Estimates, from a fitted model

Columns: ML-estimated band gap E_g [electron volts]; ML-estimated Debye temperature [K]; ML-estimated bulk modulus [GPa]; ML-estimated formation enthalpy per atom [eV per atom]; ML-estimated thermal conductivity [W/(cm K)]
orthorhombic RbSrAsO$_4$ [Pnma]: 5.37 327 54 -2.41 0.0174
GeS$_{0.6}$Se$_{1.4}$: 2.32 177 17.6 -0.38 0.0247
InAg$_{1.75}$Sb$_{5.75}$Se$_{10.8}$S$_{0.2}$: 0.98 171 34.1 -0.27 0.0052
K$_2$In$_3$Ag$_{0.15}$Cu$_{0.85}$Se$_6$: 1.60 178 26.5 -0.86 0.0078
BaTbAg$_{0.25}$Na$_{0.75}$Te$_3$: 1.65 170 31.7 -1.58 0.0074
BiSbLaO$_4$Br: 2.08 276 68 -2.14 0.0134
Si$_2$O$_3$S: 6.50 454 30.9 -2.57 0.067
trigonal Ga$_6$Te$_{8.5}$S$_{1.5}$Pb [P3$_1$21]: 1.23 185 30.4 -0.54 0.0087
ZnCu$_2$Sn$_{0.8}$Ge$_{0.2}$S$_4$: 1.58 316 73 -0.59 0.0364
Ca$_3$Gd$_3$(Cu$_3$O$_7$)$_2$: 1.56 417 117 -2.27 0.0393
trigonal Ge$_{0.04}$Si$_{0.96}$O$_2$ [P3$_1$21]: 8.34 554 39.6 -3.10 0.051
MnI$_{1.3}$S$_{0.7}$O$_6$: 3.63 278 42.1 -1.18 0.0142
LaCClO$_2$: 5.33 311 67 -2.53 0.0231
Rb$_2$TiCu$_{1.98}$Ag$_{0.02}$S$_4$: 2.20 261 35.5 -1.19 0.0127
AlSnAsSe: 1.01 227 36.5 -0.54 0.0466
Ba$_9$Sr$_2$GeSe$_5$S$_8$: 2.72 226 43.3 -2.19 0.0099